Surrogate-model predictions

Calculations on P42/mnm RuO2(101) on Pnma Ca2GeO4(100) with surrogate r²SCAN+rVV10 (remark: this method failed a lab check: work of separation) yield a work of separation of 0.69 J/m².

With surrogate r²SCAN+rVV10, we obtain for the Ir(111)/SrGa₂Te₄(010) interface (remark: this method failed a lab check: work of separation) a work of separation of 1.11 J/m².

Calculations on the cubic CdS(110)/K₂Te(110) interface with surrogate r²SCAN+rVV10 yield a work of separation of 0.63 J/m².

Calculations on P63/mmc BN(0001) on I41/a HfGeO4(103) with surrogate r²SCAN+rVV10 yield a work of separation of 0.42 J/m².

With surrogate r²SCAN+rVV10, we obtain for the Mg₂Si(111)/HgF₂(111) interface a work of separation of 2.18 J/m².

With surrogate r²SCAN+rVV10, we obtain for the ErSb(100)/Ni(100) interface a work of separation of 2.62 J/m².

With surrogate r²SCAN+rVV10, we obtain for the Al(111)/Os(10-11) interface a work of separation of 5.24 J/m².

Calculations on F-43m CdS(110) on P-62m SrP(10-10) with surrogate r²SCAN+rVV10 yield a work of separation of 1.01 J/m².

Calculations on Pa-3 PtP2(110) on Fd-3m Co3O4(110) with surrogate r²SCAN+rVV10 yield a work of separation of 2.22 J/m².

Calculations on the TiRe(111)/Ni₃P(110) interface with surrogate r²SCAN+rVV10 yield a work of separation of 4.53 J/m².

Calculations on the CrB₄(101)/Cr₅B₃(101) interface with surrogate r²SCAN+rVV10 yield a work of separation of 4.71 J/m².

With surrogate r²SCAN+rVV10, we obtain for the Cu₂CdGeSe₄(001)/LiOH(001) interface a work of separation of 0.24 J/m².

With surrogate r²SCAN+rVV10, we obtain for the In(001)/Bi₂SiO₅(100) interface (remark: this method failed a lab check: work of separation) a work of separation of 0.89 J/m².

Calculations on the Fe(100)/AlB2-type YSi₂(11-20) interface with surrogate r²SCAN+rVV10 yield a work of separation of 3.5 J/m².

Calculations on the BaNb₄O₆(001)/SrO(100) interface with surrogate r²SCAN+rVV10 (remark: this method failed a lab check: work of separation) yield a work of separation of 1.07 J/m².

Calculations on P63/mmc BaAgP(10-10) on C2/m SrBi2O4(100) with surrogate r²SCAN+rVV10 yield a work of separation of 0.36 J/m².

Calculations on the TmIn₃(100)/MgTe₂(100) interface with surrogate r²SCAN+rVV10 (remark: this method failed a lab check: work of separation) yield a work of separation of 1.41 J/m².

Calculations on the Ti₂InN(0001)/TeO₃(01-12) interface with surrogate r²SCAN+rVV10 (remark: this method failed a lab check: work of separation) yield a work of separation of 10.61 J/m².

With surrogate r²SCAN+rVV10, we obtain for the NiTe₂(0001)/PtCoO₂(11-20) interface a work of separation of 1.42 J/m².

With surrogate r²SCAN+rVV10, we obtain for the SrHg(100)/InGaAs₂(100) [zincblende (110)] interface (remark: this method failed a lab check: work of separation) a work of separation of 1.52 J/m².

With surrogate r²SCAN+rVV10, we obtain for the CsICl₂(10-11)/CdZnTe₂(100) [zincblende (110)] interface a work of separation of 0.51 J/m².

With surrogate r²SCAN+rVV10, we obtain for the InP(110)/K₃As(0001) interface a work of separation of 0.53 J/m².

With surrogate r²SCAN+rVV10, we obtain for P4/mmm Ba2Nb5O9(001) on Fm-3m PbF2(111) (remark: this method failed a lab check: work of separation) a work of separation of 0.87 J/m².

With surrogate r²SCAN+rVV10, we obtain for the PdTe₂(0001)/NiSb(10-11) interface a work of separation of 1.49 J/m².

Calculations on the MoC(11-20)/GaF₃(10-14) interface with surrogate r²SCAN+rVV10 (remark: this method failed a lab check: work of separation) yield a work of separation of 1.78 J/m².

With surrogate r²SCAN+rVV10, we obtain for the SnO₂(110)/Cu₂CdSnTe₄(101) interface a work of separation of 1.07 J/m².

Calculations on the Ni₃N(0001)/SnO₂(101) interface with surrogate r²SCAN+rVV10 (remark: this method failed a lab check: work of separation) yield a work of separation of 2.45 J/m².

Calculations on the Mn₅Ge₃(10-10)/Sr₃SiO(100) interface with surrogate r²SCAN+rVV10 (remark: this method failed a lab check: work of separation) yield a work of separation of 1.31 J/m².

With surrogate r²SCAN+rVV10, we obtain for the ZrRu(110)/NbSe₂(0001) interface a work of separation of 2.33 J/m².

With surrogate r²SCAN+rVV10, we obtain for the TiB(001)/Tm(0001) interface a work of separation of 3.75 J/m².

Calculations on the TaNi₂(001)/CuGaSe₂(110) interface with surrogate r²SCAN+rVV10 (remark: this method failed a lab check: work of separation) yield a work of separation of 2.26 J/m².

With surrogate r²SCAN+rVV10, we obtain for the VH₂(111)/MgBr₂(0001) interface (remark: this method failed a lab check: work of separation) a work of separation of 0.2 J/m².